ML estimates for known or invented materials

We ran ML-r2SCAN+rVV10 on a-Ga0.02As0.26Te0.72 (remark: a learned potential made the glass) and found that its density is 5.5 g/cc.
We ran ML-r2SCAN+rVV10 with HSE06 band edges on Cu3Au(111) on Y2SiO5(−111) (X2 oxyorthosilicate structure) and found that its n-type Schottky barrier height is 3.2 eV.
We ran ML-r2SCAN on a (301)-oriented TaLa3O7 surface (Pnma) (from the bulk band edges) and found that its valence band maximum below the vacuum level is 5.9 eV.
We ran ML-r2SCAN on the (01-12) surface of Cu3Sn3O6N2 (R-3m) and found that its valence band maximum below the vacuum level is 5.5 eV.
We ran ML-r2SCAN+rVV10 with HSE06 band edges on the orthorhombic scandium digermanide (010)/rhombohedral Bi2GeTe4(0001) interface (remark: this method failed a lab check) and found that its n-type Schottky barrier height is -0.6 eV.
When amorphous Zr46Nb22Ta17Ga15 oxide is calculated with ML-r2SCAN+rVV10 (remark: a learned potential made the glass), the density is 5.7 g/cc.
We ran ML-r2SCAN on Li2CaMgF6 (Imma) and found that its ε(0) is 8.
When a V_Te^0 center in Sc3Na2Te6 (P3) (Te-rich) is calculated with ML-r2SCAN+D4, the E_f is 0.6 eV.
We ran ML-r2SCAN+rVV10 with HSE06 band edges on rhombohedral zinc metagermanate (0001)/monoclinic bismuth scandate (010) and found that its valence band offset of ZnGeO3 with respect to BiScO3 is -0.7 eV.
We ran ML-r2SCAN on Sc3TiIr3RuAu4 (P4/nmm) and found that its plasma frequency ωp is 3.8 eV.
We ran ML-r2SCAN+rVV10 on In3Sb2P (Imm2) and found that its rigidity modulus is 25 GPa.
When β-AlGa0.75In0.25O3/β-Al0.25In0.25Ga1.5O3 on a (001) β-Al0.5In0.25Ga1.25O3 substrate is calculated with an ML model of a dielectric-dependent hybrid with spin–orbit coupling (remark: this method failed a lab check), the valence band offset of β-AlIn0.25Ga0.75O3 with respect to β-Al0.25In0.25Ga1.5O3 is -0.1 eV.